Predictions of a model fitted to DFT for real and hypothetical materials:

We ran ML-r2SCAN+rVV10 on La4AuBi2Ge2 (space group Pc) and found that its reflectivity at 633 nm is 45.2 %. When trigonal CeCsTeSe (space group P-3m1) is calculated with ML-r2SCAN+rVV10, the electron effective mass mn* (density of states) is 14.7 m0. When tetragonal YSiAsO6 (space group P4_2nm) is calculated with ML-r2SCAN meta-GGA, the cohesion energy is 5.72 eV atom⁻¹. We ran ML-r2SCAN+rVV10 on Sb2Te3(0001) [R-3m] with an AlAs(111)A [F-43m] overlayer and found that its shortest interatomic distance across the interface is 2.85 Å. We ran ML-r2SCAN + spin-orbit coupling on rhombohedral ordered KBr0.625Cl0.375 (space group R-3m) and found that its spin-splitting energy ΔE (VB) is 0.00 meV. When Ni2CuSn2 (space group R-3m) is calculated with ML-r2SCAN meta-GGA, the ⟨ε2^inter⟩ (800–2500 nm) is 25.4. We ran ML-r2SCAN+rVV10 on Rb3Bi2Cl9 (space group P-3m1) and found that its electron effective mass in the ab plane is 0.61 m0. When monoclinic WTi2CoN5 (space group C2/m) is calculated with ML-r2SCAN meta-GGA, the interband part of Im ε(ω) at a photon energy of 2 eV is 10.5. When tetragonal In2NiO4 (space group P4_122) is calculated with ML-r2SCAN meta-GGA, the piezoelectric stress coefficient e33 maximized over crystal orientation is 0.01 C m⁻². We ran ML-r2SCAN+U shifted to the HSE06 gap on tetragonal Ni2Y2O5 (space group P4/mmm) and found that its RI (long-wavelength limit) is 2.22. We ran ML-r2SCAN meta-GGA on tetragonal MgRh4 (space group I4/m) and found that its worst-axis resistivity scaling figure of merit ρ0 × λ is 14.4 ×10⁻¹⁶ Ω m². When AlInN2(100) [Pmc2_1] [wurtzite (11-20)] with a KBrO3(11-20) [R3m] overlayer is calculated with ML-r2SCAN+rVV10, the interfacial dipole energy is -1.03 eV.